| crystal | method | remark | work per unit area to separate the interface into two free surfaces [J m⁻²] |
|---|---|---|---|
| F$\bar{4}$3m GaP(111)A covered by F$\bar{4}$3m GaP(110), coincidence cell 2 | ML-r2SCAN+rVV10 | this method failed a lab check | 1.59 |
| P-3m1 Mg3Sb2(01-11) on P-3m1 CaMg2Bi2(10-11) | ML-r2SCAN+rVV10 | this method failed a lab check | 0.75 |
| Pm$\bar{3}$m KMgF$_{3}$(110) covered by Fm$\bar{3}$m KCl(100) | ML-r2SCAN+rVV10 | this method failed a lab check | 0.34 |
| Pm$\bar{3}$m Ba$_{3}$SnO(110) covered by P6$_{3}$/mcm Hf$_{5}$Si$_{3}$(0001) | ML-r2SCAN+rVV10 | this method failed a lab check | 1.53 |
| Fm$\bar{3}$m Cu(111) covered by I4/mmm Ba$_{2}$PbO$_{4}$(001), coincidence cell 4 | ML-r2SCAN+rVV10 | this method failed a lab check | 1.23 |
| Fm$\bar{3}$m KBr(100) covered by Pm$\bar{3}$m PrCd(110) | ML-r2SCAN+rVV10 | this method failed a lab check | 0.36 |
| P3$_{1}$21 BeF$_{2}$(10$\bar{1}$1) covered by P$\bar{3}$m1 SrMg$_{2}$Sb$_{2}$(0001) | ML-r2SCAN+rVV10 | this method failed a lab check | 0.71 |
| P$\bar{4}$m2 Ga$_{2}$AsP(100) [zincblende (110)] covered by P6$_{3}$/m LaBr$_{3}$(10$\bar{1}$0) | ML-r2SCAN+rVV10 | this method failed a lab check | 0.23 |
| Cmc2$_{1}$ BaZnF$_{4}$(010) covered by Fm$\bar{3}$m Pt(110) | ML-r2SCAN+rVV10 | this method failed a lab check | 0.66 |
| P$\bar{3}$m1 SrZn$_{2}$N$_{2}$(0001) covered by P6/mmm SrAg$_{5}$(10$\bar{1}$0) | ML-r2SCAN+rVV10 | this method failed a lab check | 1.39 |
| C2/m Y$_{2}$Si$_{2}$O$_{7}$(110) covered by R$\bar{3}$m KPrO$_{2}$(10$\bar{1}$4) | ML-r2SCAN+rVV10 | this method failed a lab check | 1.10 |
| R-3m KErS2(10-11) on R-3m LiCoO2(10-14) | ML-r2SCAN+rVV10 | this method failed a lab check | 0.62 |
| I$\bar{4}$2d SiO$_{2}$(110) covered by Fdd2 Sr$_{3}$P$_{4}$(010) | ML-r2SCAN+rVV10 | this method failed a lab check | 1.75 |
| R-3m Sb(0001) on Fm-3m Au(111) | ML-r2SCAN+rVV10 | this method failed a lab check | 1.11 |
| Fddd Ag$_{2}$SeO$_{4}$(111) covered by Pmmn Cu$_{3}$Al(100) | ML-r2SCAN+rVV10 | this method failed a lab check | 1.75 |
| Pmc2$_{1}$ AlInN$_{2}$(010) [wurtzite (10-10)] covered by P$\bar{6}$m2 MoC(10$\bar{1}$0) | ML-r2SCAN+rVV10 | this method failed a lab check | 2.44 |
| R$\bar{3}$c Al$_{2}$O$_{3}$(01$\bar{1}$2) covered by P4mm BaTiO$_{3}$(100) | ML-r2SCAN+rVV10 | this method failed a lab check | 2.25 |
| Im$\bar{3}$m W(110) covered by Pbam Ru$_{5}$Si$_{3}$(100) | ML-r2SCAN+rVV10 | this method failed a lab check | 5.39 |
| P4$_{2}$/mnm SnO$_{2}$(101) covered by P$\bar{6}$2m Pt$_{2}$Ge(10$\bar{1}$1) | ML-r2SCAN+rVV10 | this method failed a lab check | 1.77 |
| C2/m SrBi2O4(100) on P63mc ZnO(10-10) | ML-r2SCAN+rVV10 | this method failed a lab check | 0.72 |
| Fm$\bar{3}$m Au(111) covered by I$\bar{4}$2d CuGaS$_{2}$(110) | ML-r2SCAN+rVV10 | this method failed a lab check | 1.05 |
| Pnnm FeSe$_{2}$(010) covered by I4/mmm HfH$_{2}$(101) | ML-r2SCAN+rVV10 | this method failed a lab check | 1.80 |
| P2/c InTaO$_{4}$(110) covered by P$\bar{3}$m1 CaO$_{2}$H$_{2}$(0001) | ML-r2SCAN+rVV10 | this method failed a lab check | 0.83 |
| P63/mmc WS2(0001) on F-43m ZnSe(100) | ML-r2SCAN+rVV10 | this method failed a lab check | 0.32 |